{"formula": "SrBiBSe₄", "sg": "No. 12", "xc": "ML-r2SCAN+rVV10", "CBM effective mass [m0]": 0.55}
{"formula": "two-layer GaGeTe slab", "xc": "ML-r2SCAN+rVV10", "remark": "this method failed a lab check", "work of adhesion (W_ad) [J/m²]": 0.251}
{"formula": "V₂PdInO", "sg": "No. 123", "xc": "ML-r2SCAN+rVV10", "E_form [eV atom⁻¹]": -0.95}
{"formula": "Fd-3m TiW(110) [bcc (110)] on R-3 ZnSnF6(01-12)", "xc": "ML-r2SCAN+rVV10 with HSE06 band edges", "remark": "this method failed a lab check", "Schottky barrier to the conduction band [eV]": 0.31}
{"formula": "Pt₃Sn(111) in contact with TiSi-terminated Ti₅Si₃(0001)", "xc": "ML-r2SCAN+rVV10", "remark": "this method failed a lab check", "separation work [J/m²]": 3.77}
{"formula": "CaBr2·H2O", "sg": "Pnma", "xc": "ML-hybrid DFT (HSE06)", "high-frequency dielectric constant ε_∞": 3.02}
{"formula": "Rb₂PtO₃", "sg": "No. 107", "case": "temperature: 300", "xc": "ML-DFT (r2SCAN)", "isotopically pure average lattice thermal conductivity at room temperature (r2SCAN, BTE) [W/(m K)]": 1.99}
{"formula": "SrLiP₃H₄", "sg": "No. 5", "xc": "ML-DFT (r2SCAN)", "ε_s": 9.1}
{"formula": "Fm-3m NaF(100) on I-42m Cu2HgSiTe4(001)", "xc": "ML-r2SCAN+rVV10 with HSE06 band edges", "VBM of NaF relative to Cu₂HgSiTe₄ [eV]": -4.63}
{"formula": "Ba₂Sn₂Bi", "sg": "No. 65", "case": "(010) slab", "xc": "ML-DFT (r2SCAN)", "E_surf [J/m²]": 0.42}
{"formula": "Sc₀.₈Al₀.₂O₁.₅–monolayer WS₂ interface", "xc": "ML-r2SCAN with hybrid band edges", "remark": "a learned potential made the glass; this method failed a lab check", "conduction band offset (Sc₀.₈Al₀.₂O₁.₅ relative to WS₂) [eV]": 2.37}
{"formula": "Ge₅TeS₉", "sg": "No. 81", "case": "v_Ge migration, ion charge: 2, path: the easiest", "xc": "ML-r2SCAN+rVV10 on a learned potential's paths", "migration barrier E_m [eV]": 1.00}
{"formula": "glassy Si-Y-Al-O-N (cation ratio Si:Y:Al = 50:30:20, N/(N+O) = 0.09)", "xc": "ML-DFT (r2SCAN)", "remark": "a learned potential made the glass", "estimated band gap (tail states included) [eV]": 4.04}
{"formula": "PbCl₂(101) [Pnma]/CaCd₂P₂(0001) [P3̄m1]", "xc": "ML-r2SCAN+rVV10 with HSE06 band edges", "VBM of PbCl₂ relative to CaCd₂P₂ [eV]": -3.02}
{"formula": "ZrC on GaN(10-10)", "xc": "ML-DFT (r2SCAN)", "interfacial energy [J/m²]": 1.24}
{"formula": "two-layer ThGeTe₄ slab", "xc": "ML-r2SCAN+rVV10", "remark": "this method failed a lab check", "work of adhesion (W_ad) [J/m²]": 0.294}
{"formula": "CsLiAl₆O₄N₄", "sg": "No. 21", "case": "(010) slab", "xc": "ML-r2SCAN+rVV10", "valence band maximum below the vacuum level [eV]": 1.42}
{"formula": "CdBe₃TeSe₃", "sg": "No. 31", "case": "carriers: holes", "xc": "ML-HSE06 with spin-orbit coupling where it matters, averaged at 300 K, over all directions", "direction-averaged hole mass from HSE06 [m0]": 0.57}
{"formula": "VNi₁₂AuZn₂", "sg": "No. 139", "case": "(105) slab", "xc": "ML-DFT (r2SCAN)", "E_surf [J/m²]": 2.06}
{"formula": "Nb(110) [Im3̄m] contact on CaZn₂P₂(0001) [P3̄m1]", "xc": "ML-r2SCAN+rVV10 with HSE06 band edges", "remark": "this method failed a lab check", "Schottky barrier to the conduction band [eV]": 0.61}
{"formula": "thorium(II) chloride", "sg": "No. 194", "case": "temperature: 300", "xc": "ML-r2SCAN+D4", "isotopically pure average lattice thermal conductivity at room temperature (r2SCAN, BTE) [W/(m K)]": 11.3}
{"formula": "CrMoO3", "sg": "R3c", "case": "(01-12) surface, from the bulk band edges", "xc": "ML-DFT (r2SCAN)", "valence band maximum below the vacuum level [eV]": 4.94}
{"formula": "YCo4B", "sg": "P6/mmm", "xc": "ML-DFT (r2SCAN)", "unscreened plasma frequency [eV]": 3.26}
{"formula": "B₄H₁₄MnN₈O₆", "sg": "No. 2", "xc": "ML-r2SCAN+rVV10", "estimated E_g [eV]": 2.44}